compound  space group  functional  remark  result
a-N-H (25 at.% H, balance N, 2.074 g/cc)  -  ML-DFT-r2SCAN  a learned potential made the glass  DC dielectric constant 6.44
tetragonal LaFe2Si2N  P4/mmm, #123  ML-DFT-PBEsol  -  enthalpy of formation -0.82 eV atom⁻¹
hexagonal TlTaW2V6  P-62m, #189  ML-r2SCAN+rVV10  -  compression modulus 187 GPa
a-In0.52Sc0.48OxNy (N/(N+O) = 0.29)  -  ML-DFT-HSE06  a learned potential made the glass  predicted energy gap including band tails 2.92 eV